Mg2NpWN2 [P63/mmc] was studied in ML-DFT (r2SCAN), where its bulk modulus equals 126 GPa.
2L-PbBi2Te2S2 was studied in ML-r2SCAN+rVV10 (remark: this method failed a lab check), where its work of separation equals 0.291 J/m2.
Within ML-PBEsol + spin-orbit coupling, Hf7ZrNi15Pd16 [P3m1] is found to have an intrinsic resistivity at 300 K of 26.5 uOhm cm.
Within ML-DFT (r2SCAN), YTa5P6 [C2/m] is found to have a bulk modulus of 173 GPa.
a (100)-oriented NiSb2Se4 surface [Pnma] was studied in ML-DFT (r2SCAN), where its E_surf equals 0.18 J/m2.
Sc(NH3)Br3 [Pbca] was studied in ML-r2SCAN+rVV10, where its electron effective mass equals 7.9 m0.
Within ML-r2SCAN+rVV10, bcc Li(110) deposited on hexagonal InGaO3(0001) (remark: this method failed a lab check) is found to have a work of separation of 2.97 J/m2.
Si0.25Ge0.75/AlAs0.6875Sb0.3125 on GaAs(001) was studied in ML-HSE06 + spin-orbit coupling (remark: this method failed a lab check), where its band offset VBM(Si0.25Ge0.75) − VBM(AlAs0.6875Sb0.3125) equals 0.42 eV.